# Predictions of a model fitted to DFT for materials that may not exist (not first-principles results)

ML-RPBE gives tetragonal Hf2OsTl (001) (space group P4/mmm) an adsorption energy of H by RPBE of -0.6 eV.
ML-HSE predicts that monoclinic LiTlYBr5 (010) (space group C2/c) (from the bulk band edges) has an ionization energy of 7.4 eV.
ML-r²SCAN gives LaPtRhC2 (space group I-4m2) a formation energy of -0.3 eV/atom.
ML-HSE06 with spin–orbit coupling gives a MgSSe (Se content 81.25%)/MgSTe (Te content 37.5%) heterostructure, coherently strained to (001)-oriented CdS0.125Se0.875 (remark: this method failed a lab check) an electron barrier from the first layer into the second of 0.2 eV.
ML-HSE gives orthorhombic CsPbBr3 (210) (space group Pnma) (from the bulk band edges) an ionization energy of 6.2 eV.
ML-r²SCAN gives the Nb2Se3–SiGe(110) interface an interface energy of 1.0 J/m².
ML-r²SCAN+rVV10 gives Pm-3m TaIr3(110) on P4/nmm PrOBr(001) (remark: this method failed a lab check) a work of separation of 0.8 J/m².
ML-r²SCAN+rVV10 predicts that amorphous germanium-silicon-selenium-sulfur (20 at.% Ge, 35 at.% Si, 36 at.% Se and 9 at.% S) (remark: a learned potential made the glass) has a formation energy of -0.2 eV/atom.
ML-r²SCAN predicts that the (210) surface of MgAl6ZnO10 (space group P213) has an ionization energy of 4.4 eV.
ML-r²SCAN predicts that Sr4Y14Ga4Te3S4 (space group Pm) has a shear modulus of 35 GPa.
ML-r²SCAN+rVV10 predicts that LiTiPtAl (space group F-43m) has a hole mass of 1.1 m_e.
an ML model of the study of adsorption in HSE06 (starting from r²SCAN+rVV10's structures) gives hexagonal RbGdTe2 (10-10) (space group P63/mmc) an adsorption energy of CO by HSE06 of -0.4 eV.
ML-r²SCAN predicts that Y2Si2B (space group Amm2) has a predicted band gap of 0.0 eV.
ML-r²SCAN with HSE06 band edges predicts that the Ta3Sn–Ga2AsP(001) interface (remark: this method failed a lab check) has an electron barrier of 1.0 eV.
ML-r²SCAN+rVV10 gives monoclinic K3Tl3Ge4S12 (space group Cm) a shear modulus of 9 GPa.
ML-r²SCAN gives orthorhombic NbVMo (013) (space group Imma) a work function of 4.0 eV.